* interface of K0.5Na0.5SbO3 with SrTiO3, pseudomorphic on SrTiO3(001): an ML model of a dielectric-dependent hybrid with spin–orbit coupling (remark: this method failed a lab check) VBM of K0.5Na0.5SbO3 relative to SrTiO3 -0.99 eV
* interface of PbSnO3 with CaHfO3, pseudomorphic on SrHf0.5Sn0.5O3(001): an ML model of a dielectric-dependent hybrid with spin–orbit coupling (remark: this method failed a lab check) VBM of PbSnO3 relative to CaHfO3 0.86 eV
* interface of CaZrO3 with K0.5Ag0.5Ta0.25Nb0.75O3, pseudomorphic on SrTiO3(001): an ML model of a dielectric-dependent hybrid with spin–orbit coupling (remark: this method failed a lab check) VBM of CaZrO3 relative to K0.5Ag0.5Ta0.25Nb0.75O3 -0.78 eV
* interface of Sr0.5Pb0.5HfO3 with PbHf0.25Sn0.75O3, pseudomorphic on SrZrO3(001): an ML model of a dielectric-dependent hybrid with spin–orbit coupling (remark: this method failed a lab check) VBM of Sr0.5Pb0.5HfO3 relative to PbHf0.25Sn0.75O3 0.24 eV
* interface of AgTaO3 with Ba0.5Sr0.5Sn0.75Ge0.25O3, pseudomorphic on KNbO3(001): an ML model of a dielectric-dependent hybrid with spin–orbit coupling (remark: this method failed a lab check) VBM of AgTaO3 relative to Ba0.5Sr0.5Sn0.75Ge0.25O3 0.84 eV
* interface of β-Al1.25In0.25Ga0.5O3 with β-(Al0.25Ga0.75)2O3, pseudomorphic on β-Al1.5In0.25Ga0.25O3(010): an ML model of a dielectric-dependent hybrid with spin–orbit coupling (remark: this method failed a lab check) VBM of β-Al1.25In0.25Ga0.5O3 relative to β-Al0.5Ga1.5O3 -0.21 eV
* interface of β-(Al0.75In0.25)2O3 with β-Ga2O3, pseudomorphic on β-Al0.25Ga1.75O3(010): an ML model of a dielectric-dependent hybrid with spin–orbit coupling (remark: this method failed a lab check) VBM of β-Al1.5In0.5O3 relative to β-Ga2O3 -0.22 eV
* interface of β-Ga2O3 with β-AlIn0.25Ga0.75O3, pseudomorphic on β-Al0.5Ga1.5O3(001): an ML model of a dielectric-dependent hybrid with spin–orbit coupling (remark: this method failed a lab check) VBM of β-Ga2O3 relative to β-AlIn0.25Ga0.75O3 0.11 eV
* interface of SrZr0.25Hf0.75O3 with PbSnO3, pseudomorphic on SrSnO3(001): an ML model of a dielectric-dependent hybrid with spin–orbit coupling (remark: this method failed a lab check) VBM of SrZr0.25Hf0.75O3 relative to PbSnO3 -1.02 eV
* interface of KTaO3 with Na0.5Ag0.5TaO3, pseudomorphic on LaScO3(001): an ML model of a dielectric-dependent hybrid with spin–orbit coupling (remark: this method failed a lab check) VBM of KTaO3 relative to Na0.5Ag0.5TaO3 -0.36 eV
* SrZr0.25Hf0.75O3/PbSnO3 on LaScO3(001): an ML model of a dielectric-dependent hybrid with spin–orbit coupling (remark: this method failed a lab check) VBM of SrZr0.25Hf0.75O3 relative to PbSnO3 -1.02 eV
* interface of LaGaO3 with K0.5Na0.5TaO3, pseudomorphic on Ba0.5Sr0.5TiO3(001): an ML model of a dielectric-dependent hybrid with spin–orbit coupling (remark: this method failed a lab check) VBM of LaGaO3 relative to K0.5Na0.5TaO3 0.10 eV
* interface of β-Al1.25In0.5Ga0.25O3 with β-Al1.25In0.25Ga0.5O3, pseudomorphic on β-Al1.25Ga0.75O3(010): an ML model of a dielectric-dependent hybrid with spin–orbit coupling (remark: this method failed a lab check) VBM of β-Al1.25In0.5Ga0.25O3 relative to β-Al1.25In0.25Ga0.5O3 0.06 eV
* interface of Sr0.5Pb0.5HfO3 with BaSn0.5Ge0.5O3, pseudomorphic on Ba0.5Sr0.5HfO3(001): an ML model of a dielectric-dependent hybrid with spin–orbit coupling (remark: this method failed a lab check) VBM of Sr0.5Pb0.5HfO3 relative to BaSn0.5Ge0.5O3 0.79 eV
* interface of KSbO3 with Ca0.5Pb0.5HfO3, pseudomorphic on PrScO3(001): an ML model of a dielectric-dependent hybrid with spin–orbit coupling (remark: this method failed a lab check) VBM of KSbO3 relative to Ca0.5Pb0.5HfO3 -1.33 eV
* interface of β-Ga2O3 with β-AlIn0.25Ga0.75O3, pseudomorphic on β-Al0.75In0.5Ga0.75O3(001): an ML model of a dielectric-dependent hybrid with spin–orbit coupling (remark: this method failed a lab check) VBM of β-Ga2O3 relative to β-AlIn0.25Ga0.75O3 0.17 eV